Estimated by a model fitted to DFT

* film of TiGa3(101) (I4/mmm) on Pt2Ge3(100) (Pnma): surrogate r2SCAN+rVV10 ideal work of separation (W_sep) 2.9 J/m2
* Cmcm Y3Ge4(001) on I-42m Cu2ZnGeS4(001): surrogate r2SCAN+rVV10 (remark: this method failed a lab check: work of separation) ideal work of separation (W_sep) 1.7 J/m2
* Pbam Bi2Al4O9(010) on Pnma NaMgF3(001): surrogate r2SCAN+rVV10 ideal work of separation (W_sep) 0.3 J/m2
* P63/m Ti3Se4(10-10) on Pm-3m ZrIr3(111): surrogate r2SCAN+rVV10 ideal work of separation (W_sep) 2.3 J/m2
* interface between scandium(0001) and anti-rutile-structured dititanium nitride (110): surrogate r2SCAN+rVV10 (remark: this method has passed no lab check, and failed one on pairs that react) separation work 2.8 J/m2
* film of tantalum digermanide (10-11) (P6222) on germanium telluride (111) (Fm-3m): surrogate r2SCAN+rVV10 (remark: this method failed a lab check: work of separation) ideal work of separation (W_sep) 1.3 J/m2
* film of MgB9N(10-11) (R-3m) on KAgO(110) (I4/mmm): surrogate r2SCAN+rVV10 ideal work of separation (W_sep) 1.7 J/m2
* Fm-3m NdTe(100) on P21/m ZrSe3(001): surrogate r2SCAN+rVV10 (remark: this method failed a lab check: work of separation) ideal work of separation (W_sep) 1 J/m2
* film of cobalt(0001) (P63/mmc) on LaZn5(0001) (P6/mmm): surrogate r2SCAN+rVV10 ideal work of separation (W_sep) 3.2 J/m2
* film of Sb2Te(0001) (P-3m1) on tantalum carbide (100) (Fm-3m): surrogate r2SCAN+rVV10 ideal work of separation (W_sep) 0.8 J/m2
* film of Mo3Te4(01-12) (R-3) on silica(100) (P41212): surrogate r2SCAN+rVV10 (remark: this method failed a lab check: work of separation) ideal work of separation (W_sep) 1.3 J/m2
* Fm-3m Pt(100) on Pnma IrGe(001): surrogate r2SCAN+rVV10 ideal work of separation (W_sep) 3.8 J/m2
* Fm-3m PtSn2(110) on Pm-3m PdCu3(100): surrogate r2SCAN+rVV10 ideal work of separation (W_sep) 2.5 J/m2
* film of iron(110) (Im-3m) on digallium pentatelluride (100) (I4/m): surrogate r2SCAN+rVV10 (remark: this method failed a lab check: work of separation) ideal work of separation (W_sep) 1.7 J/m2
* film of SrNb4O6(001) (P4/mmm) on digallium pentatelluride (121) (I4/m): surrogate r2SCAN+rVV10 (remark: this method failed a lab check: work of separation) ideal work of separation (W_sep) 1.2 J/m2
* film of FeNi3(100) (Pm-3m) on cesium hexachloroplatinate (100) (Fm-3m): surrogate r2SCAN+rVV10 (remark: this method failed a lab check: work of separation) ideal work of separation (W_sep) 0.4 J/m2
* film of boron phosphide (110) (F-43m) on magnesium tungstate (010) (P2/c): surrogate r2SCAN+rVV10 ideal work of separation (W_sep) 0.5 J/m2
* film of magnesium silicon arsenide (101) (I-42d) on digallium pentatelluride (121) (I4/m): surrogate r2SCAN+rVV10 ideal work of separation (W_sep) 0.7 J/m2
* film of iridium triarsenide (100) (Im-3) on strontium zirconate (001) (Pnma): surrogate r2SCAN+rVV10 ideal work of separation (W_sep) 0.8 J/m2
* Pm-3m TbZn(100) on Im-3m Nb(100): surrogate r2SCAN+rVV10 ideal work of separation (W_sep) 3.2 J/m2
* P-3m1 SiTe2(0001) on P-3m1 CaZn2As2(10-11): surrogate r2SCAN+rVV10 (remark: this method failed a lab check: work of separation) ideal work of separation (W_sep) 0.4 J/m2
* film of zirconium(10-11) (P63/mmc) on tungsten disulfide (0001) (P63/mmc): surrogate r2SCAN+rVV10 (remark: this method failed a lab check: work of separation) ideal work of separation (W_sep) 2 J/m2
* film of Zr3Al3C5(0001) (P63/mmc) on CaMg2Sb2(0001) (P-3m1): surrogate r2SCAN+rVV10 (remark: this method failed a lab check: work of separation) ideal work of separation (W_sep) 1.1 J/m2
* film of Ca3SnO(110) (Pm-3m) on cadmium sulfide (11-20) (P63mc): surrogate r2SCAN+rVV10 ideal work of separation (W_sep) 1 J/m2
* film of Pt2Si3(0001) (P63/mmc) on holmium(0001) (P63/mmc): surrogate r2SCAN+rVV10 ideal work of separation (W_sep) 3.6 J/m2
* film of niobium disilicide (10-10) (P6222) on LaPb3(100) (Pm-3m): surrogate r2SCAN+rVV10 ideal work of separation (W_sep) 2.1 J/m2
* R3m NiS(02-21) on Cmcm TiSi2(010): surrogate r2SCAN+rVV10 ideal work of separation (W_sep) 3.1 J/m2
* Pnma PtSi(011) on I4/mmm Ca2ZnN2(001): surrogate r2SCAN+rVV10 (remark: this method failed a lab check: work of separation) ideal work of separation (W_sep) 2.1 J/m2
* film of molybdenum mononitride (10-10) (P63mc) on rubidium germanium iodide (110) (Pm-3m): surrogate r2SCAN+rVV10 (remark: this method failed a lab check: work of separation) ideal work of separation (W_sep) 1 J/m2
* film of PtCoO2(0001) (R-3m) on Co2MnGa(110) (Fm-3m): surrogate r2SCAN+rVV10 ideal work of separation (W_sep) 5.7 J/m2
* P63/mmc Zr(0001) on Cmcm ZrSi(010): surrogate r2SCAN+rVV10 ideal work of separation (W_sep) 3.5 J/m2
* film of Bi4Te3(10-14) (R-3m) on selenium(10-10) (P3121): surrogate r2SCAN+rVV10 ideal work of separation (W_sep) 0.3 J/m2